Q: What does ML-r²SCAN give for Mg4PaSn2 [R-3m, rhombohedral]?
A: The spin-orbit-corrected formation energy per atom is -0.19 eV/atom.

Task: estimate the ML-r²SCAN result for Al5AsBa2 [I4mm, tetragonal].
Answer: spin-orbit-corrected formation energy per atom -0.45 eV/atom

Q: What does ML-r²SCAN+rVV10 give for GaAlSi2Se2 [R-3m]?
A: The spin-orbit-corrected formation energy per atom is -0.50 eV/atom.

Q: What does ML-r²SCAN+rVV10 give for Na3ScAc2Te6 [C2/m]?
A: The spin-orbit-corrected formation energy per atom is -1.54 eV/atom.

Task: estimate the ML-r²SCAN+rVV10 result for As2AuSn4 [C2/m, monoclinic].
Answer: spin-orbit-corrected formation energy per atom -0.04 eV/atom

Task: estimate the ML-r²SCAN+rVV10 result for La16Sn6Bi4Te2PdPt3 [R3m].
Answer: spin-orbit-corrected formation energy per atom -1.15 eV/atom

Q: What does ML-r²SCAN give for AgF6KPt [P-31c, trigonal]?
A: The spin-orbit-corrected formation energy per atom is -1.91 eV/atom.

Q: What does ML-r²SCAN give for NbO7Sr3 [Cm, monoclinic]?
A: The spin-orbit-corrected formation energy per atom is -2.74 eV/atom.

Q: What does ML-r²SCAN give for Hf4NbRh5 [P4/mmm, tetragonal]?
A: The spin-orbit-corrected formation energy per atom is -0.81 eV/atom.

Task: estimate the ML-r²SCAN+rVV10 result for As9La14P2Sb [R-3m, rhombohedral].
Answer: spin-orbit-corrected formation energy per atom -1.73 eV/atom

Task: estimate the ML-r²SCAN result for NaO5SeY [Cm, monoclinic].
Answer: spin-orbit-corrected formation energy per atom -1.97 eV/atom

Task: estimate the ML-r²SCAN result for CaIn5Ga [P-62m].
Answer: spin-orbit-corrected formation energy per atom -0.20 eV/atom

Task: estimate the ML-r²SCAN+rVV10 result for Cs4Pa3Pb3S11 [Amm2, orthorhombic].
Answer: spin-orbit-corrected formation energy per atom -1.47 eV/atom

Q: What does ML-r²SCAN give for As7Au16SbSr14Y2 [C2/m, monoclinic]?
A: The spin-orbit-corrected formation energy per atom is -1.01 eV/atom.

Task: estimate the ML-r²SCAN result for Ir2MoNi [P2/m, monoclinic].
Answer: spin-orbit-corrected formation energy per atom -0.20 eV/atom

Q: What does ML-r²SCAN+U+rVV10 give for Rb3Sc2Br8 [R-3m]?
A: The spin-orbit-corrected formation energy per atom is -1.89 eV/atom.

Q: What does ML-r²SCAN+U give for AcMn2O8Y [I-4m2, tetragonal]?
A: The spin-orbit-corrected formation energy per atom is -2.65 eV/atom.

Task: estimate the ML-r²SCAN result for Co7GaGe2Sn2 [I4/mmm, tetragonal].
Answer: spin-orbit-corrected formation energy per atom 0.01 eV/atom

Task: estimate the ML-r²SCAN result for Hf3Ir2PtAu4 [Cmcm].
Answer: spin-orbit-corrected formation energy per atom -0.75 eV/atom

Task: estimate the ML-r²SCAN result for HfNb3(AsO4)6 [R3].
Answer: spin-orbit-corrected formation energy per atom -2.00 eV/atom

Task: estimate the ML-r²SCAN result for Mn4ScTa3 [P4/mmm, tetragonal].
Answer: spin-orbit-corrected formation energy per atom 0.00 eV/atom

Task: estimate the ML-r²SCAN+rVV10 result for Bi9Gd6Mg8 [Cmcm, orthorhombic].
Answer: spin-orbit-corrected formation energy per atom -0.64 eV/atom

Task: estimate the ML-r²SCAN result for Rb4InSbO6 [C2].
Answer: spin-orbit-corrected formation energy per atom -1.67 eV/atom

Task: estimate the ML-r²SCAN result for Ag3Cu3Nd12Ta6Zn2 [P4/mmm, tetragonal].
Answer: spin-orbit-corrected formation energy per atom -0.04 eV/atom